Task: estimate the ML-r2SCAN+rVV10 result for CuSb3O4Br3 (P4/mmm).
Answer: mean electron effective mass 3.1 electron masses

Q: What does ML-r2SCAN+U give for Au5Mg2Cl12 (C2/m) (remark: without LO-TO splitting)?
A: The highest zone-center phonon frequency is 367 cm⁻¹.

Q: What does ML-HSE06 + spin-orbit coupling give for the In0.6875Al0.3125As0.9375Sb0.0625/Mg0.5Cd0.5S heterojunction on a (001) InP substrate (remark: this method failed a lab check)?
A: The hole barrier from the first layer into the second is 1.81 eV.

Task: estimate the ML-r²SCAN result for Co52B26Zr13Fe9 glass (remark: a learned potential made the glass).
Answer: density 7.70 g/cm³

Task: estimate the ML-r²SCAN result for TmZrSb (F-43m).
Answer: shear modulus 37.5 GPa

Q: What does ML-r2SCAN+rVV10 give for the neutral Zr vacancy in WZrO4 (P-6m2) (Zr-rich)?
A: The formation energy is 5.82 eV.

Q: What does ML-r2SCAN+rVV10 with HSE06 band edges give for Nb on Ti's site in Ba4TiP4 (P-43n) (remark: further charges may be stable)?
A: The transition level above valence band (+1/0) is 1.50 eV.

Task: estimate the ML-HSE06 result for a Ta dopant on a Te site in SrTe3 (P-421m) (remark: further charges may be stable).
Answer: transition level above valence band (+1/0) 0.73 eV

Task: estimate the ML-r2SCAN+rVV10 with HSE06 band edges result for Ti2AlC(0001) (P63/mmc)/Ba2PdF6(100) (Cmce) (remark: this method failed a lab check).
Answer: electron barrier 1.28 eV

Q: What does ML-PBEsol+U give for SrCdSbF (P4/nmm)?
A: The static dielectric constant is 19.9.

Q: What does ML-HSE06 + spin-orbit coupling give for the Al0.375Ga0.625As0.0625Sb0.9375/InAs heterojunction on a (001) InP substrate (remark: this method failed a lab check)?
A: The hole barrier from the first layer into the second is 0.53 eV.

Q: What does ML-HSE06 give for B4H8F2NbO2 (C2/c)?
A: The electronic permittivity is 2.69.

Task: estimate the ML-r2SCAN+rVV10 result for In(101)/LiAlO2(100) (remark: this method failed a lab check).
Answer: work of separation 0.36 J/m²

Task: estimate the ML-r2SCAN+rVV10 result for the (10-1) surface of C6H2O2Br4 (P21/c).
Answer: surface energy 0.16 J/m²

Q: What does ML-r²SCAN give for Ra4Sb6O19 (I-4) (remark: without LO-TO splitting)?
A: The highest zone-center phonon frequency is 765 cm⁻¹.

Q: What does ML-r²SCAN give for AuAsP2O8 (C2/m)?
A: The formation energy is -1.62 eV per atom.

Q: What does ML-r2SCAN+rVV10 give for TaON(100) (P21/c) on SrZrN2(10-14) (R-3m) (remark: this method failed a lab check)?
A: The work of separation is 1.14 J/m².

Q: What does ML-r²SCAN give for CeZr7O16 (P-1) (T = 300 K)?
A: The isotopically pure lattice thermal conductivity is 5.1 W/(m K).

Q: What does ML-HSE06 give for SrCa3Mo8O28 (P4/mbm)?
A: The electronic permittivity is 3.20.

Task: estimate the ML model of a dielectric-dependent hybrid + spin-orbit coupling result for the LaIn0.5Al0.5O3/KSb0.5Ta0.5O3 heterojunction on a (001) SrZr0.5Sn0.5O3 substrate (remark: this method failed a lab check).
Answer: electron barrier from the first layer into the second -1.71 eV

Q: What does ML-r²SCAN give for the Hf–Cu exchange defect in Cu2HfTe2S (C2/m) (charge: 0)?
A: The energy to exchange two nearby atoms is 3.12 eV.

Task: estimate the ML-HSE06 result for CsFeOSe (P4/nmm).
Answer: estimated band gap 2.42 eV

Task: estimate the ML-r²SCAN result for the interface between Ru2Si and Cd2SeTe(001).
Answer: interface energy 1.29 J/m²

Task: estimate the ML-r²SCAN result for the (10-11) surface plane of Sb3AsSe6 (R3) (from the bulk band edges).
Answer: ionization potential 5.19 eV